Estimates from a network trained on simulations for known or invented materials (not calculations).

compound	space group	system	theory	result
O2Ag5Pt5	Amm2	-	ML-r²SCAN+rVV10	shear modulus of elasticity 40.8 GPa
B2S3	C2	-	ML-r²SCAN+rVV10	K0 34.8 GPa
Pd(111) on Al2O3(100) (β-gallia structure)	-	-	ML-r²SCAN+rVV10 with HSE06 band edges	n-SBH 3.27 eV
rhombohedral AsCdGaSe	R3m	(11-20) facet, from the bulk band edges	ML-HSE06	ionization potential 5.58 eV